crystal, space group, method, result
Pd8Au2Al, C2/m, ML-r2SCAN meta-GGA, interband contribution to ε_2 at 2 eV 18.2
Mg6Ga9Ge2Pt5Au21, P2/m, ML-r2SCAN meta-GGA, "ω_p,min 4.05 eV"
Cs2SeCl6, P21/c, ML-r2SCAN+rVV10 and r2SCAN, maximum IR mode intensity 489 km/mol
CuSnP, P3m1, ML-r2SCAN meta-GGA, density of states at the Fermi energy 0.240 per eV per atom
Ca2Ir4PdB4, Fmmm, ML-r2SCAN meta-GGA, plasmonic quality factor −ε_1/ε_2 at 633 nm 0.05
CdZn2Cl5, C2/m, ML-r2SCAN+rVV10, hole DOS effective mass 5.4 m_0
La15Si22Ir8, Pc, ML-r2SCAN meta-GGA, product of resistivity and mean free path 37.8 ×10⁻¹⁶ Ω m²
C7H13Cl2N3OPt, P-1, ML-r2SCAN+rVV10 shifted to the HSE06 gap, 589 nm absorption coefficient due to k-conserving transitions 0.0 per μm